# A fitted model's guesses for materials that may not exist

Calculations on CeZrMn4Te8 [C2/m] with ML-r2SCAN+rVV10 yield a bulk modulus B of 42 GPa.
With ML-HSE06 + SOC, we obtain for the InAs0.625P0.375/GaSb heterojunction, strained to GaAs (001) (remark: this method failed a lab check) a band offset VBM(InAs0.625P0.375) − VBM(GaSb) of -1.0 eV.
With ML-r²SCAN, we obtain for amorphous Si65Mo21W14 (remark: a learned potential made the glass) a ρ of 7.5 g/cc.
Calculations on YPd2Al2Si [P6/mmm] with ML-r²SCAN yield a heat of formation of -0.8 eV atom⁻¹.